## amorphous Si37Co37Te18Sn8 oxide
ML-r²SCAN results
remark: a learned potential made the glass
static dielectric constant ε0: 8.7

## LaSF(001) (P4/nmm)/La₂O₂S(0001) (P-3m1) interface, coincidence cell 2
ML-r2SCAN+rVV10 with HSE06 band edges results
Ev(LaSF) - Ev(La₂O₂S): -0.01 eV